Approximate values: calculated results with some random noise added.

Note that the approximate r2SCAN+rVV10 work per unit area to separate the interface into two free surfaces for a Fm-3m rubidium selenide (111)/P6_3/mmc molybdenum disulfide (0001) junction is about 0.7 J m-2.
The value we adopt for the approximate r2SCAN+rVV10 work per unit area to separate the interface into two free surfaces of a R-3m PdCoO2(0001)/Fddd titanium digermanide (111) junction is about 4.12 J m-2.
Based on approximate r2SCAN+rVV10, the work per unit area to separate the interface into two free surfaces for an Im-3m niobium(110)/I-42d zinc silicon arsenide (101) junction (remark: this method failed a lab check: work of separation) is estimated at about 2.51 J m-2.
Approximate r2SCAN+rVV10 | Ag(111) on Hf-ended SrHfO3(010) (orthorhombic perovskite structure) (remark: this method failed a lab check: a work of adhesion's change between two substrates) | reversible work per unit area to separate the interface into two free surfaces | about 1.03 J m-2
Turning to a Fm-3m PtIn2(111)/F-43m lithium zinc phosphide (110) junction (remark: this method failed a lab check: work of separation), the approximate r2SCAN+rVV10 work per unit area to separate the interface into two free surfaces amounts to 0.88 J m-2.
